Estimates, from a fitted model

Columns: ML-estimated band gap [eV]; ML-estimated melting point T_m [K]; ML-estimated formation enthalpy [eV atom⁻¹]; ML-estimated thermal conductivity [W/(m K)]
Na₀.₂Tl₀.₈CuPSe₃ 1.71, 802, -0.31, 0.61
In0.7Al0.3As 1.07, 1277, -0.38, 6.6
BSi(AgTe₂)₂ (#122) 1.70, 892, -0.04, 0.86
CaV₂.₉₄P₀.₀₆O₇ (#62) 2.15, 1569, -2.75, 3.77
BaAl₂GeSe₆ 2.54, 1220, -1.16, 0.69
Ag0.12Li2.88Sb (P63/mmc) 1.39, 1216, -0.65, 2.44
Co₂SnSe₃O₂ 0.93, 1145, -0.77, 2.63
Ag₃SeBr₀.₅₄I₀.₄₆ 0.91, 934, -0.23, 0.234
Cd₀.₉Co₀.₁S 2.34, 1407, -0.72, 3.12
SrSe₀.₇S₀.₃ 3.85, 2233, -2.38, 5.4
H2Si5S4 2.90, 747, -0.40, 7.2
Ag3Br0.6I0.4S (Pm-3m) 1.02, 921, -0.22, 0.265
Ge₀.₉₆₉Ga₀.₀₂₅₅Sb₀.₀₀₀₅Mo₀.₀₀₅O₂ 4.67, 1416, -1.95, 16.6
Ag0.5Cu0.5CrTe2 0.08, 1122, -0.30, 0.71
K₂FeSi₃Se₈ 2.06, 978, -0.83, 1.00
CsZrAgS₃ (#63) 1.79, 1302, -1.39, 0.64
W₀.₉Mo₀.₁F₆ 5.25, 344, -2.63, 1.56
Li₂Cd₃Se₄ 2.11, 1291, -0.93, 2.26
CaZrO0.61S2.39 2.45, 1673, -2.37, 2.07
KIn(SnSe₃)₂ 1.82, 915, -0.66, 0.84
KAg5(PS4)2 2.56, 959, -0.44, 0.296
BaZn2As2O6 3.86, 1194, -1.94, 1.53
GaP2Cl9 4.31, 286, -0.97, 1.00
Li₅Al₀.₉₇In₀.₀₃Se₄ 3.62, 1275, -1.38, 2.37
Ga0.45Cd0.7Sb0.3Te0.55 0.97, 984, -0.33, 1.93
KBaAsS4 2.93, 1018, -1.21, 1.14
CaNdCrSe₄ 1.02, 1522, -1.62, 1.05
Ca₂B₄H₂O₉ 6.83, 1140, -2.66, 3.26
Ga₃Te₂S 1.74, 1085, -0.66, 3.78
Eu₂Zr₂Te₂O₅ 1.28, 1876, -3.03, 2.43
RbCd₄P₃ 1.06, 1078, -0.30, 1.88
In₂Ag₂Ge₃Pt₂Se₁₄ 1.45, 1001, -0.39, 0.82